Estimated by a model fitted to DFT

Calculations on the FeRh(110) [Pm-3m]/Nb(110) [Im-3m] interface with ML-estimated r²SCAN+rVV10 yield a work of separation of 4.15 J/m².

Calculations on the Pb(111) [Fm-3m]/Fe3Al(111) [Fm-3m] interface with ML-estimated r²SCAN+rVV10 yield a work of separation of 2.17 J/m².

With ML-estimated r²SCAN+rVV10, we obtain for the NdCd(110) [Pm-3m]/RuAs2(010) [Pnnm] interface (remark: this method failed a lab check: work of separation) a work of separation of 2.25 J/m².

With ML-estimated r²SCAN+rVV10, we obtain for a Pb(111)/MgAl2O4(001) stack (remark: this method failed a lab check: a work of adhesion's change between two substrates) a work of separation of 0.41 J/m².